Surrogate-model predictions

estimated r²SCAN+rVV10 gives L21 Co2FeAl(110) on a perovskite GdScO3(001) substrate (remark: this method failed a lab check: work of separation) a W_sep of 1.94 J m⁻².
estimated r²SCAN+rVV10 gives hexagonal Ta2GaC(0001) on an orthorhombic YGe(001) substrate a W_sep of 3.06 J m⁻².
estimated r²SCAN+rVV10 predicts that monoclinic Y2GeO5(10-1) on an orthorhombic BiF3(010) substrate has a W_sep of 1.07 J m⁻².
estimated r²SCAN+rVV10 gives cubic NaCl(100) on a sulvanite-type Cu3TaTe4(100) substrate a W_sep of 0.38 J m⁻².
estimated r²SCAN+rVV10 gives P63/mmc Re(10-10) on Pnma TcP3(100) (remark: this method failed a lab check: work of separation) a W_sep of 3.85 J m⁻².
estimated r²SCAN+rVV10 predicts that orthorhombic GeAsSe(001) on a rhombohedral BaSiF6(10-10) substrate has a W_sep of 0.18 J m⁻².
estimated r²SCAN+rVV10 predicts that fcc Au(100) on an orthorhombic IrGe(001) substrate has a W_sep of 2.41 J m⁻².
estimated r²SCAN+rVV10 gives CuZn(110) deposited on Li3PO4(010) (lithiophosphate type) (remark: this method failed a lab check: a work of adhesion's change between two substrates) a W_sep of 0.58 J m⁻².
estimated r²SCAN+rVV10 predicts that Cmcm TaB(001) on R-3m KSmS2(10-14) (remark: this method failed a lab check: work of separation) has a W_sep of 1.46 J m⁻².
estimated r²SCAN+rVV10 predicts that α-B6O(0001) on an orthorhombic SiS2(100) substrate has a W_sep of 0.99 J m⁻².
estimated r²SCAN+rVV10 predicts that Al(001) on SrSnO3(001) (orthorhombic perovskite structure) (remark: this method failed a lab check: a work of adhesion's change between two substrates) has a W_sep of 2.47 J m⁻².
estimated r²SCAN+rVV10 gives cubic Fe4N(111) on a 1T-PtTe2(0001) substrate a W_sep of 1.9 J m⁻².